Estimates, from a fitted model

compound | ML-estimated elastic constant C11 [GPa]
ScPS4 (scandium thiophosphate) is 88
Au3Pb6.1Te0.9 is 82
In0.05Sn0.95 is 68
Ge1 H7 Na3 is 32.5
Li0.71FeN0.1O1.9 is 210
As4 Te3 Y2 is 113
Lu1 Si6 is 170
P4 Si3 is 128